Surrogate-model predictions

o-HfO2 [Pca21], interstitial Co next to interstitial H
functional: surrogate HSE06
remark: shallow levels aren't counted
(+3/+2) level measured from the valence band maximum: 2.57 eV

silicon, Li_i defect adjacent to one Se atom in place of a host Si atom
functional: ML-HSE06
remark: shallow levels aren't counted
+2/+1 ionization level above the VBM: 0.18 eV

monoclinic ZrO2 [P21/c], carbon at an oxygen site next to a tin atom occupying a zirconium site
functional: estimated HSE06
remark: shallow levels aren't counted
transition level above valence band (+6/+4): 1.97 eV

α-quartz GeO2 [P3121], Cu in place of one Ge atom next to Se in place of one O atom
functional: surrogate HSE06
remark: shallow levels aren't counted
(0/-1) level measured from the valence band maximum: 2.4 eV

cubic Y2O3 [Ia-3], Na interstitial beside a missing Y atom
functional: estimated HSE06
remark: shallow levels aren't counted
+2/+1 thermodynamic level (from VBM): 0.55 eV

alpha-quartz SiO2 [P3221], Hf substituting for Si beside Ag in place of one Si atom
functional: ML-estimated HSE06
remark: shallow levels aren't counted
energy of the +1/0 transition above the valence band top: 0.66 eV

cubic AlAs, nearest-neighbour pair of a single Ba atom replacing Al and the Ca-on-Al substitution
functional: ML-HSE06
remark: shallow levels aren't counted
ε(+1/0) above the valence band maximum: 0.16 eV

crystalline InGaZnO4, with Ga and Zn ordered in rows, Re atom occupying a Ga site next to interstitial H
functional: ML-predicted HSE06
remark: shallow levels aren't counted
energy of the +2/+1 transition above the valence band top: 2.4 eV

HfSiO4 [I41/amd], nearest-neighbor pair of sulfur substituting for oxygen and manganese substituting for hafnium
functional: ML-estimated HSE06
remark: shallow levels aren't counted
ε(+4/+3) referenced to the valence band edge: 0.38 eV

cubic CaF2, substitutional P on the Ca sublattice next to Y on the Ca site
functional: ML-HSE06
remark: shallow levels aren't counted
(-2/-4) level measured from the valence band maximum: 9.01 eV

zinc-blende InP [F-43m], complex of In replacing a P atom and S substituting for P
functional: ML-HSE06
remark: shallow levels aren't counted
(+1/0) level measured from the valence band maximum: 0.7 eV

zinc-blende ZnSe [F-43m], first-neighbour pair formed by Hf occupying one Zn site and interstitial O
functional: surrogate HSE06
remark: shallow levels aren't counted
(+1/0) level measured from the valence band maximum: 2.06 eV

β-SiC, nearest-neighbor pair of a Mn atom at an interstitial site and Se in place of one Si atom
functional: ML-HSE06
remark: shallow levels aren't counted
ε(+1/0) − E_V: 2.01 eV

wurtzite AlN [P63mc], Fe_Al-V_Al complex
functional: surrogate HSE06
remark: shallow levels aren't counted
-3/-4 level relative to the VBM: 5.04 eV

alpha-GaN, La on Ga's site next to Zn on Ga's site
functional: surrogate HSE06
remark: shallow levels aren't counted
ε(0/-1) referenced to the valence band edge: 0.8 eV

rhombohedral LaAlO3, Si_O-Co_i complex
functional: estimated HSE06
remark: shallow levels aren't counted
position of the -2/-3 level above the VBM: 5.28 eV

hexagonal La2O3, substitutional carbon on the lanthanum sublattice paired with a vacant oxygen site
functional: estimated HSE06
remark: shallow levels aren't counted
-3/-4 ionization level above the VBM: 4.57 eV

theta-Al2O3, Cd at a site normally held by Al as a nearest neighbour of Co at an interstitial site
functional: estimated HSE06
remark: shallow levels aren't counted
ε(+2/+1) above the valence band maximum: 0.12 eV

bixbyite In2O3, Ba_In-Cu_In complex
functional: estimated HSE06
remark: shallow levels aren't counted
-1/-2 charge-state transition energy above the VBM: 1.87 eV

tetragonal rutile SnO2, Cl interstitial beside Ba replacing a Sn atom
functional: ML-predicted HSE06
remark: shallow levels aren't counted
transition level above valence band (+1/0): 0.72 eV

β-Ga2O3, nearest-neighbor pair of interstitial carbon and arsenic on the oxygen site
functional: surrogate HSE06
remark: shallow levels aren't counted
energy of the +3/+1 transition above the valence band top: 1.77 eV

2H-MoS2 [P63/mmc], complex of the Ti-on-Mo substitution and La at a site normally held by Mo at nearest-neighbour separation
functional: ML-estimated HSE06
remark: shallow levels aren't counted
E(-1/-2) − E_VBM: 1 eV

litharge-type SnO, Ga on Sn's site next to Si on Sn's site
functional: ML-estimated HSE06
remark: shallow levels aren't counted
ε(0/-1) referenced to the valence band edge: 0.28 eV

β-Si3N4, nearest-neighbour pair of an extra K atom between lattice sites and a single Al atom replacing Si
functional: estimated HSE06
remark: shallow levels aren't counted
energy of the 0/-2 transition above the valence band top: 5.34 eV